# Output of a DFT surrogate for materials that may not exist (not calculations)

## Mo3B2O9 in P-62m
ML-DFT (r2SCAN) results
electronic contribution to the dielectric constant from r2SCAN: 6.0

## Ca3TeSe2 in I-4c2
ML-DFT (r2SCAN) results
electronic contribution to the dielectric constant from r2SCAN: 4.1

## Na2TeO4 in Fd-3m
ML-DFT (r2SCAN) results
electronic dielectric constant: 2.7

## Mn2BeGeSe2S2 in C2
ML-DFT (r2SCAN) results
electronic dielectric constant: 7.9

## BaVAs2O8 in I41/acd
ML-PBEsol+U, on the structure from r2SCAN+U results
electronic dielectric constant: 3.8

## Na2LiNbO4 in P2/c
ML-DFT (r2SCAN) results
electronic dielectric constant: 3.5

## YTeBr in Cmce
ML-DFT (r2SCAN) results
electronic contribution to the dielectric constant from r2SCAN: 5.9

## RbLiTiO3 in C2/c
ML-DFT (r2SCAN) results
electronic contribution to the dielectric constant from r2SCAN: 3.4

## YCuSnS3 in P21/m
ML-hybrid DFT (HSE06) results
electronic dielectric constant: 7.5

## Mg2Al2Mo5O20 in C2/c
ML-r2SCANh results
electronic dielectric constant: 3.0

## Cd2ZrO4 in C2/m
ML-DFT-PBEsol results
electronic dielectric constant: 4.8

## Na6Tl9V5O20 in P63
ML-DFT (r2SCAN) results
electronic dielectric constant: 4.1

## LiMnO4·3H2O in P63mc
ML-r2SCAN and r2SCAN+rVV10 results
electronic dielectric constant: 2.9

## LaRhO3 in Pnma
ML-hybrid DFT (HSE06) results
electronic dielectric constant: 7.0

## ZnFe2(PO4)2(OH)2 in P21/c
ML-HSE06, on the structure from r2SCAN+U results
high-frequency dielectric constant (HSE06): 3.3

## Ac3Th2ZrSb3O18 in P-3m1
ML-DFT (r2SCAN) results
electronic dielectric constant: 4.1

## huntite-type PrFe3(BO3)4
ML-hybrid DFT (HSE06) results
electronic dielectric constant: 3.9

## Rb2HfCO5 in Cmcm
ML-DFT (r2SCAN) results
electronic contribution to the dielectric constant from r2SCAN: 2.9

## ErAsO4 in I41/amd
ML-hybrid DFT (HSE06) results
electronic dielectric constant: 3.2

## RbHgF5 in C2/m
ML-DFT (r2SCAN) results
electronic dielectric constant: 3.3

## Sm2Co(MnO4)2(TeO3)2 in P-1
ML-r2SCAN+U and HSE06 results
electronic dielectric constant: 4.4

## HgC8F15 in P-1
ML-DFT (r2SCAN) results
electronic dielectric constant: 2.2

## BaLa2O2F4 in I4/mmm
ML-DFT (r2SCAN) results
electronic dielectric constant: 3.0

## SrP2O6 in P-31m
ML-DFT (r2SCAN) results
electronic contribution to the dielectric constant from r2SCAN: 2.9